{"compound": "BiZn2VO6", "space_group": "P-6", "method": "ML-r2SCAN+rVV10", "B_0 [GPa]": 71}
{"compound": "TiO2", "space_group": "P42/nmc, #137", "system": "Ti-site vanadium", "method": "ML-r2SCAN with HSE06 band edges", "remark": "further charges may be stable", "(0/-1) CTL above the VBM [eV]": 3.09}
{"compound": "GdYCu2O2Te2", "space_group": "P4mm, #99", "method": "ML-r2SCAN", "shear modulus μ [GPa]": 32.1}
{"compound": "Y2MgGeO6", "space_group": "P21/c, #14", "method": "ML-r2SCAN", "high-frequency dielectric constant ε_∞": 3.89}